Machine-learning estimates, not calculations

θ-Al2O3, interstitial Ta atoms, q = +2 | ML-r2SCAN | migration enthalpy 1.24 eV
TiSi2, Ag_Si–V_Si complex, C54 | estimated r2SCAN | diffusion barrier 1.41 eV
AlAs (space group F-43m), P migration by the interstitial mechanism, zinc-blende, charge -1 | ML-predicted r2SCAN | migration enthalpy 0.92 eV
SiC (silicon carbide) (space group P6₃mc), diffusion of interstitial vanadium, 4H, doubly positive | ML-estimated HSE06 | migration barrier 3.18 eV